# Estimates from a network trained on simulations for known or invented materials (not simulated directly)

Q: What does ML-r²SCAN+rVV10 give for a CsHoP2O7(11-2) slab (P21/c) (remark: 4f levels left out)?
A: The ionization energy is 6.44 eV.

Q: What does ML-r2SCAN give for a Cu2MnGeS4(001) slab (I-42m)?
A: The ionization energy is 5.15 eV.

Task: estimate the ML-r2SCAN result for the (21-31) surface of Cr2GeO4 (R-3).
Answer: ionization energy 4.74 eV

Q: What does ML-r²SCAN+U give for the (001) surface of Ca2Te3O8 (P-1)?
A: The ionization energy is 5.87 eV.

Task: estimate the ML-r2SCAN result for the (100) surface of RbNaSn2V2O8 (P21/m).
Answer: ionization energy 4.76 eV

Task: estimate the ML-r2SCAN result for a BaSn2O5(100) slab (Pnma).
Answer: ionization energy 4.97 eV

Task: estimate the ML-r²SCAN+rVV10 result for a HgVO3(011) slab (P-1).
Answer: ionization energy 7.70 eV

Q: What does ML-r²SCAN+U give for the (111) surface of Ti3O5(SO3) (P1)?
A: The ionization energy is 7.37 eV.

Q: What does ML-r2SCAN give for the (010) surface of Cs2K2Cd3O5 (P-1)?
A: The ionization energy is 2.76 eV.

Q: What does ML-r²SCAN+rVV10 give for a Na2HgS2(001) slab (Pbca)?
A: The ionization energy is 4.75 eV.

Task: estimate the ML-r2SCAN result for an ordered ZnTe0.5S0.5(010) slab (Cm).
Answer: ionization energy 5.71 eV

Task: estimate the ML-r²SCAN+rVV10 result for the (011) surface of BaSeO4 (barium selenate) (P21/c).
Answer: ionization energy 7.37 eV

Q: What does ML-r2SCAN give for a C16H8O9Sn3(010) slab (P-1)?
A: The ionization energy is 5.52 eV.

Task: estimate the ML-r2SCAN result for a BaZn2Cu3GePb3O14(11-3) slab (P-1).
Answer: ionization energy 5.77 eV

Task: estimate the ML-r2SCAN result for a Sr2MnAlSe5(11-2) slab (P1).
Answer: ionization energy 5.14 eV

Task: estimate the ML-r²SCAN+U+rVV10 result for a Pb2Al2O5(110) slab (Pna21).
Answer: ionization energy 5.49 eV

Q: What does ML-r²SCAN+rVV10 give for a NiHgSI(201) slab (Pmma)?
A: The ionization energy is 5.41 eV.

Task: estimate the ML-r2SCAN result for the (110) surface of Sr2NiN2 (I4/mmm).
Answer: ionization energy 3.57 eV

Q: What does ML-r²SCAN+rVV10 give for the (211) surface of Cd6SiTe8 (F-43m)?
A: The ionization energy is 5.10 eV.

Q: What does ML-r2SCAN give for an YTeF(100) slab (P213)?
A: The ionization energy is 5.40 eV.

Q: What does ML-r2SCAN give for a C4H14MnN8O6(11-1) slab (P-1)?
A: The ionization energy is 5.07 eV.

Task: estimate the ML-r2SCAN result for a Cd2Hf3O8(11-20) slab (P63mc).
Answer: ionization energy 6.58 eV

Q: What does ML-r2SCAN give for a MgAl4SiP6(221) slab (C222)?
A: The ionization energy is 5.72 eV.

Task: estimate the ML-r2SCAN result for a CaSrNiWO6(110) slab (F-43m).
Answer: ionization energy 5.86 eV